Estimated by a model fitted to DFT

crystal, method, remark, result
P63/m Nb3S4(10-10) on F-43m BeS(100), estimated r2SCAN+rVV10, this method failed a lab check: work of separation, work of separation (WoS) 1.33 J/m^2
hexagonal BaAgP(10-10) grown on cubic CdTe(110), estimated r2SCAN+rVV10, -, work of separation (WoS) 0.55 J/m^2
fcc Th(110) grown on B2 TiTc(110), estimated r2SCAN+rVV10, -, work of separation (WoS) 3.3 J/m^2
benitoite-type BaTiSi3O9(0001) grown on cubic Si(111), estimated r2SCAN+rVV10, -, work of separation (WoS) 2.51 J/m^2
tetragonal ZrAl3(101) grown on rhombohedral RbTbS2(10-14), estimated r2SCAN+rVV10, this method failed a lab check: work of separation, work of separation (WoS) 1.07 J/m^2
Fm-3m Ag(110) on Fm-3m VH2(111), estimated r2SCAN+rVV10, -, work of separation (WoS) 1.55 J/m^2
Fm-3m ScSb(100) on Pmmn Cu3Al(001), estimated r2SCAN+rVV10, -, work of separation (WoS) 1.79 J/m^2
Cu(111) on top of Si-terminated A15-type Mo3Si(110), estimated r2SCAN+rVV10, "this method has passed no lab check, and failed one on pairs that react", interfacial cleavage energy 3.13 J/m^2
hexagonal SrAg5(11-21) grown on monoclinic Nb2Se3(10-1), estimated r2SCAN+rVV10, -, work of separation (WoS) 1.08 J/m^2
hexagonal Pt2Si3(0001) grown on orthorhombic Zr3AlN(001), estimated r2SCAN+rVV10, -, work of separation (WoS) 3.29 J/m^2
fcc Pt(100) grown on rhombohedral Bi(0001), estimated r2SCAN+rVV10, -, work of separation (WoS) 2.5 J/m^2
Pnma AlO2H(100) on P21/c La2Si2O7(001), estimated r2SCAN+rVV10, -, work of separation (WoS) 0.93 J/m^2